compound	symmetry	functional	result
LiBaInS3	Cmcm	ML-DFT (r2SCAN)	electronic dielectric permittivity εel (r2SCAN meta-GGA) 5.49
monoclinic Ba2F6Ni	Pc	ML-r²SCAN+U+rVV10 and HSE06	electronic dielectric constant 2.43
rhombohedral MgNiO8Ti3	R-3m	ML-hybrid DFT (HSE06)	electronic dielectric constant 4.42
triclinic AgF7Sr2	P-1	ML-hybrid DFT (HSE06)	electronic dielectric constant 2.61
La4N2Te3	P4/nmm	ML-DFT (r2SCAN)	electronic dielectric constant 7.74
orthorhombic Ga2S4Te	Pnna	ML-DFT (r2SCAN)	electronic dielectric permittivity εel (r2SCAN meta-GGA) 6.88
MgZn2V2O8	C2/m	ML-hybrid DFT (HSE06)	electronic dielectric constant 3.91
tetragonal As4CdMgSi2	I-4	ML-DFT (r2SCAN)	electronic dielectric constant 10.0
Ni2VO4I	Pbcm	ML-DFT (r2SCAN)	electronic dielectric permittivity εel (r2SCAN meta-GGA) 6.05
triclinic B6O10P6Tc	P-1	ML-DFT (r2SCAN)	electronic dielectric permittivity εel (r2SCAN meta-GGA) 4.89
CsSr4P3	P4/mmm	ML-HSEsol	electronic dielectric constant 5.53
monoclinic O47SeTe16	C2	ML-r²SCAN and HSE06	electronic dielectric constant 4.09
orthorhombic Br4CdLi2	Cmmm	ML-DFT (r2SCAN)	electronic dielectric permittivity εel (r2SCAN meta-GGA) 3.43
Ra2Li3Bi3Se3O5	P21	ML-hybrid DFT (HSE06)	electronic dielectric constant 5.55
monoclinic Gd14Mo5O36	C2	ML-DFT (r2SCAN)	electronic dielectric constant 4.54
La2Hf2O7	C2/m	ML-DFT (r2SCAN)	electronic dielectric permittivity εel (r2SCAN meta-GGA) 3.51